Every entry in this file is a machine-learned estimate of what the listed functional would return, not a calculated or measured result. Some random noise has been added.

The estimated r2SCAN+rVV10 result for the relaxed film-substrate work of separation of silver(111)/Hf-ended hafnium diboride (0001) with an amount of Cl equivalent to 0.44 ML between film and substrate (remark: this method has passed no lab check, and failed one on pairs that react) is 0.4 J m-2.
With exchange and correlation described by estimated r2SCAN+rVV10, the interfacial work of separation for an interface holding 11.0 H atoms per square nanometre between gold(001) and bixbyite-type indium oxide (110) (remark: this method failed a lab check: a work of adhesion's change between two substrates) is about 0.8 J m-2.
Modelling the ruthenium(0001)/osmium dioxide (110) junction incorporating 5.0 N atoms per square nanometre (remark: not checked against measurements) with estimated r²SCAN, one finds that the relaxed work of separation (impurity left on the energetically preferred surface) is 1.6 J m-2.
The estimated r²SCAN value of the segregation energy per atom (most stable interface position minus a position inside the semiconductor) for the nickel/silicon(001) interface with Mg on the Si sublattice (remark: an idealized interface) is -4.1 eV.
Using estimated r²SCAN, we find that the bulk-to-interface transfer energy (dopant energy at the best interface site minus that in the semiconductor) for the a-La2O3/silicon(001) interface with Bi at a site normally held by Si (remark: an idealized interface; a learned potential made the glass) is about 0.1 eV.
Next is a film of palladium(001) on niobium nitride (001) with H at 2/3 monolayer coverage at the interface (remark: this method has passed no lab check, and failed one on pairs that react), where estimated r2SCAN+rVV10 puts the relaxed separation work at 2.18 J m-2.
Estimated r²SCAN relaxed work of separation (cost per unit area of detaching the film, with the impurity on the more favourable face) for the chromium(110)-on-VSi-ended trivanadium silicide (001) interface carrying B impurities at 8.4e14 cm⁻² (remark: not checked against measurements): 4.7 J m-2.
The pairing energy (energy released on pairing) for neutral pair from neutral constituents obtained with estimated HSE06 for Bi on Si's site next to interstitial B in zinc-blende SiGe (F-43m, an ordered alloy) is 0.44 eV.
In the estimated HSE06 description of interstitial C next to interstitial Zr in zinc-blende GaP (F-43m), the binding energy (positive if they attract) (between neutral defects) is about 3.1 eV.
Within the estimated r²SCAN approximation, the dopant segregation energy (positive if the dopant prefers the semiconductor interior to every interface site) for V3Ge on silicon(001) with an extra Zn atom between lattice sites at the interface (remark: an idealized interface) takes the value about -1.28 eV.
With the estimated r²SCAN functional, the dopant segregation energy for a single F interstitial at an interface site in the a-Ta0.7La0.3O2.2/silicon(001) stack (remark: an idealized interface; a learned potential made the glass) works out to -2.4 eV.
